MgSiO3 (#148) by ML-r2SCAN, of the electrons alone, at long wavelengths → birefringence 0.022
CaGe3Au2 (#107) by ML-DFT-PBEsol → Young's modulus 41.1 GPa